At the ML-DFT (r2SCAN) level, Ta3Ni on amorphous SiO2 (remark: a learned potential made the glass; this method failed a lab check) shows an effective metal work function of 4.10 eV.
According to ML-DFT (r2SCAN), crystalline Hf3TaC4 on amorphous Al2O3 (remark: a learned potential made the glass; this method failed a lab check) has an effective metal work function of 3.99 eV.